Every entry in this file is a machine-learned estimate of what the listed functional would return, not a calculated or measured result. Some random noise has been added.

For the Ni_i defect held at a single P4V defect in diamond-cubic Ge (Fd-3m), the sequential binding energy (energy with which the preformed neutral cluster holds one further neutral interstitial) at the ML-hybrid DFT (HSE06) level of theory is 3.3 eV.
With the ML-hybrid DFT (HSE06) functional, the total binding energy for a vacancy decorated with one S and two Ge on adjacent substitutional sites in silicon (remark: all defects neutral) works out to 4.01 eV.
The ML-hybrid DFT (HSE06) prediction for the pair binding energy for neutral pair from neutral constituents (positive if bound) of Co on Ge's site next to interstitial Pt in diamond-cubic Ge (Fd-3m) is 1.1 eV.
ML-hybrid DFT (HSE06) binding energy for neutral pair from neutral constituents (positive if bound) for a complex of F at a substitutional site and Sn at a substitutional site in diamond cubic silicon: 1.15 eV.
